According to ML-r2SCAN+rVV10 and r2SCAN, Al5Sb3Se3 in Pmm2 has a hole polaron effective mass of 0.64 m_e. According to ML-r2SCAN+rVV10 shifted to the HSE06 gap, AuCdFrS2 in Cmme has an Abbe no. of 14.1.